To the reader: each result here is what a machine-learned model estimates the named functional would give, not a calculation or measurement. Some random noise has been added.

The predicted E_bind for neutral pair from neutral constituents (positive means attraction) for the (Ti_Hf–C_O) defect complex in o-HfO₂ (Pca2₁), using ML-estimated hybrid DFT (HSE06), is 0.8 eV.
The pair binding energy (neutral pair from neutral constituents, energy released on pairing) obtained with ML-estimated hybrid DFT (HSE06) for a W–Fe defect pair (W_{i}–Fe_{B}) in h-BN is 1.7 eV.
The ML-estimated hybrid DFT (HSE06) data give the E_bind (positive if bound) for neutral defects for a sodium–silver defect pair (Naᵢ–Agᵢ) in anatase (TiO₂) as 0.55 eV.
We consider the complex formed by a copper interstitial defect and an oxygen interstitial defect in cubic zinc sulfide, for which the ML-estimated hybrid DFT (HSE06) binding energy (positive if they attract) (between neutral defects) is about 2.4 eV.
Evaluating the binding energy (energy released when two neutral defects form a neutral pair) for a defect pair in ML MoS2 with an extra F atom on the monolayer next to Sn substituting for Mo with ML-estimated hybrid DFT (HSE06) gives 1.1 eV.
If you need the pair binding energy for neutral defects (positive if bound) for a fluorine–sodium defect pair (Fᵢ–Na_In) in indium monophosphide, ML-estimated hybrid DFT (HSE06) gives 0.98 eV.
We report the ML-estimated hybrid DFT (HSE06) E_bind (neutral pair from neutral constituents, positive means attraction) for the In–Mo complex (In_Cd–Mo_Cd) in zinc-blende CdTe as 0.4 eV.
With exchange and correlation described by ML-estimated hybrid DFT (HSE06), the pairing energy (> 0 is attractive) for neutral pair from neutral constituents for the Co_i–C_O pair in hexagonal La2O3 is 4.7 eV.
Method: ML-estimated hybrid DFT (HSE06); property: pairing energy for neutral pair from neutral constituents (positive if bound); structure: the Nbᵢ–Feᵢ center in 2H-tungsten disulfide; value: about 1.33 eV.
The ML-estimated hybrid DFT (HSE06) functional places the E_bind (neutral defects, energy released on pairing) for a defect pair of interstitial platinum and lithium at the gallium position in CuAu-I ordered In0.5Ga0.5As (chemically ordered alloy) at about 1.24 eV.
The binding energy of the complex (positive means attraction) for neutral defects obtained with ML-estimated hybrid DFT (HSE06) for a Ti–Hf defect pair (Ti<sub>i</sub>–Hf<sub>Zn</sub>) in ZnTe (zinc telluride) is about 0.9 eV.
The value we adopt for the ML-estimated hybrid DFT (HSE06) binding energy of the complex (energy released on pairing) for neutral pair from neutral constituents of a complex of a vacancy on the O sublattice and Sn-site Ru in rutile tin dioxide (P4_2/mnm, #136) is 1.51 eV.
Entry for the Se-Co pair (SeO–CoSi) in sinoite (disilicon dinitride oxide): ML-estimated hybrid DFT (HSE06) pairing energy for neutral pair from neutral constituents (positive = bound) = 1.7 eV.
The neutral-state binding energy that ML-estimated hybrid DFT (HSE06) assigns to an extra Pt atom on the monolayer with Ga at a site normally held by W as its nearest neighbour in ML WSe2 is 3.0 eV.
